Properties predicted by machine learning for known or invented materials (not calculations).

KSc2GaTe5 [I4/mcm]; ML-HSE06; estimated band-gap energy 0.56 eV
Y5ScN6 [C2/m, no. 12]; ML-HSE06; estimated band-gap energy 0.99 eV
CrBr3·6H2O [C2/c, no. 15]; ML-HSE06; estimated band-gap energy 4.33 eV
Li7Cs32AuF40 [P4]; ML-G0W0 with spin-orbit coupling; estimated band-gap energy 5.77 eV